Calculated results with some random noise added

{"compound": "sinoite (N2OSi2)", "system": "carbon–boron defect pair (C_N–B_Si)", "method": "approximate DFT-HSE06", "remark": "B_Si–C_N can rearrange into a lower defect", "transition level above valence band (-1/-2) [eV]": 4.16}
{"compound": "4H-CSi", "system": "gallium–boron defect pair (Ga_Si–B_Si)", "method": "approximate DFT-HSE06", "transition level above valence band (0/-1) [eV]": 0.61}
{"compound": "zinc-blende GaSb", "space_group": "F-43m", "system": "interstitial H", "method": "approximate DFT-HSE06", "remark": "the host may rearrange around H_i(-1)", "transition level above valence band (+1/-1) [eV]": 0.39}
{"compound": "cubic In2O3", "system": "sulfur incorporated on the oxygen sublattice", "method": "approximate DFT-HSE06", "remark": "the host may rearrange around S_O(+6); S_O(+6) may not be converged; the host may rearrange around S_O(+4); S_O(+4) may not be converged", "transition level above valence band (+6/+4) [eV]": 0.74}
{"compound": "hexagonal La2O3", "space_group": "P-3m1", "system": "Sr on La's site next to a vacancy of La", "method": "approximate DFT-HSE06", "remark": "the host may rearrange around Sr_La–v_La(-2)", "transition level above valence band (-2/-4) [eV]": 2.08}
{"compound": "C", "space_group": "Fd-3m", "system": "oxygen–beryllium defect pair (O_C–Be_C)", "method": "approximate DFT-HSE06", "transition level above valence band (+1/0) [eV]": 0.33}
{"compound": "2H-WS2", "space_group": "P63/mmc", "system": "C on S's site next to Mo on W's site", "method": "approximate DFT-HSE06", "transition level above valence band (-1/-2) [eV]": 1.2}
{"compound": "ferroelectric orthorhombic HfO2", "system": "vacancy–silicon defect pair (v_O–Si_Hf)", "method": "approximate DFT-HSE06", "transition level above valence band (-1/-2) [eV]": 5.54}
{"compound": "β-Ga2O3", "space_group": "C2/m", "system": "F on O's site next to Zn on Ga's site", "method": "approximate DFT-HSE06", "transition level above valence band (+1/0) [eV]": 0.11}
{"compound": "HfO4Zr", "space_group": "Pc", "system": "strontium–aluminum defect pair (Sr_Hf–Al_Hf), alloy in an ordered configuration", "method": "approximate DFT-HSE06", "remark": "the host may rearrange around Al_Hf–Sr_Hf(0); the host may rearrange around Al_Hf–Sr_Hf(-1)", "transition level above valence band (0/-1) [eV]": 1.12}
{"compound": "alpha-quartz SiO2", "space_group": "P3221", "system": "B on Si's site next to P on Si's site", "method": "approximate DFT-HSE06", "remark": "the host may rearrange around B_Si–P_Si(-2)", "transition level above valence band (0/-2) [eV]": 6.78}
{"compound": "wurtzite GaN", "space_group": "P63mc", "system": "C on N's site next to Cd on Ga's site", "method": "approximate DFT-HSE06", "transition level above valence band (+2/-1) [eV]": 1.3}
{"compound": "wurtzite ZnO", "space_group": "P63mc", "system": "N on O's site next to a vacancy of O", "method": "approximate DFT-HSE06", "transition level above valence band (+2/+1) [eV]": 0.25}
{"compound": "zircon-type HfO4Si", "system": "nitrogen–boron defect pair (N_O–B_Si)", "method": "approximate DFT-HSE06", "remark": "B_Si–N_O(+1) has rearranged away from the named sites", "transition level above valence band (+1/-1) [eV]": 2.59}